Machine-learning estimates, not calculations

With ML-HSE06, we obtain for a single Ag atom replacing Ti with the Al_Ti substitutional defect as its nearest neighbour in rutile TiO2 (remark: shallow levels aren't counted) a transition level above valence band (+1/0) of 0.33 eV. Calculations on the V_Zr-Fe_i complex in HfZrO4 (space group Pc) (an ordered alloy) with ML-predicted HSE06 (remark: shallow levels aren't counted) yield a +1/0 charge-state transition energy above the VBM of 1.51 eV. With ML-estimated HSE06, we obtain for a complex of the Cr interstitial and one Ga atom in an interstitial position at nearest-neighbour separation in beta-Ga2O3 (remark: shallow levels aren't counted) a transition level above valence band (+3/+1) of 3.46 eV. Calculations on the Al_Hf-Te_O complex in baddeleyite-type HfO2 with ML-predicted HSE06 (remark: shallow levels aren't counted) yield a E(+3/+1) − E_VBM of 1.86 eV. With estimated HSE06, we obtain for substitutional Al on the Mg site directly beside Fe occupying one Mg site in MgO (space group Fm-3m) (remark: shallow levels aren't counted) a thermodynamic charge transition level (0/-1) from the valence band of 6.38 eV. With ML-estimated HSE06, we obtain for I on N's site next to interstitial Cu in α-GaN (remark: shallow levels aren't counted) a +3/+1 ionization level above the VBM of 2.08 eV. With ML-estimated HSE06, we obtain for Hf on Cu's site next to interstitial Cr in cuprite Cu2O (remark: shallow levels aren't counted) an energy of the +2/+1 transition above the valence band top of 0.68 eV. Calculations on a complex of a single Be interstitial and Si on the O sublattice at nearest-neighbour separation in cassiterite (SnO2) with surrogate HSE06 (remark: shallow levels aren't counted) yield a position of the +1/0 level above the VBM of 2.6 eV.